Neural-network predictions for known or invented materials (not simulated directly)

When monoclinic C₈H₁₂CdY₆S₄ [P2₁/c] is calculated with ML-r2SCAN+rVV10, the ΔH_f is -0.83 eV per atom.

We ran ML-r2SCAN meta-GGA on orthorhombic Cu₂TaTe₃ [Cmmm] and found that its ΔH_f is -0.21 eV per atom.

When orthorhombic SrCdO₂ [Pnma] is calculated with ML-r2SCAN+U, the ΔH_f is -2.18 eV per atom.

We ran ML-r2SCAN meta-GGA on orthorhombic lanthanum rhodate (LaRhO₃) [Imma] and found that its ΔH_f is -2.34 eV per atom.